# Values estimated by a neural network for materials that may not exist

ML-r²SCAN gives cubic AlGe4Se8 [F-43m] an estimated energy band gap of 0.00 eV.